Estimates, from a fitted model

For each compound: ML-estimated incompressibility [GPa]; ML-estimated maximum zone-centre phonon frequency [cm⁻¹]; ML-estimated atomic volume Ω [Å³]
Pr-Zn-Bi compound Pr3ZnBi5: 63 150 29.0
LiF0.75H0.25: 55 758 8.25
hafnium nickel phosphide (Hf2Ni12P7): 200 421 11.94
Cs4KLiFe2F12: 34.9 538 17.43
Sr0.202Ca0.808Sn1.01Fe0.01Si0.98O5: 119 997 12.36
BeAu2C4N4: 18.0 2562 17.04
CrSeBr: 19.3 294 23.5
cerium silver lead oxide (CeAg8Pb2O8): 66 540 16.13
C2Se2NI: 9.2 2034 26.1
scandium selenide (Sc3Se4): 66 268 22.5
Ba6(CoO3)5 (space group R32): 106 666 14.31
scandium zirconium fluoride (Sc0.93Zr0.07F3.1): 63 577 16.05
Ba4CeMg2Si4Te16: 26.5 422 34.6
tetragonal CoMoBrO4 (space group P4/nmm, No. 129): 38.9 910 16.37
Sb2SeI: 28.9 197 32.6
La-In-Au compound LaIn2Au2: 84 158 23.4
NdCrW2O8: 126 879 12.42
Ca2V4GeSe10: 56 336 21.8
Ba(Ge3N4)2: 129 919 13.75
Ga3Pd4: 148 249 14.83
SmSb2Ni: 84 202 22.5
aluminum germanide (Al3Ge): 74 300 17.67
aluminum silicide (Al0.92Si0.08): 79 341 16.60
cubic Hf-Co compound HfCo3 (space group Pm-3m, No. 221): 180 240 12.89
TeCdO4: 119 770 12.72
Fe1.72Mg0.28SiO4: 148 969 10.70
CsEuS1.95Te0.05: 35.3 271 30.8
ZnSeH2O5: 49.8 2475 10.56
sodium manganese oxide (Na6MnO4): 56 493 14.20
niobium antimonide (Nb3Sb7): 106 254 22.7
Co-Ag compound Co0.5Ag0.5: 126 231 14.32
HfTi4Tl3V3O19: 73 995 14.54